Surrogate-model predictions

Task: estimate the surrogate DFT-HSE06 result for a Sc-for-Hf substitution complexed with a Se-for-O substitution in ferroelectric orthorhombic hafnium oxide.
Answer: binding energy E_b for (Sc_Hf–Se_O)⁻¹ from Sc_Hf⁻¹ + Se_O⁰ (> 0 is attractive) 0.23 eV